Machine-learning estimates, not calculations

estimated HSE06 predicts that Be on Hf's site next to Mg on Hf's site in polar orthorhombic HfO2 (remark: shallow levels aren't counted) has a transition level for 0/-1 relative to the VBM of 1.55 eV.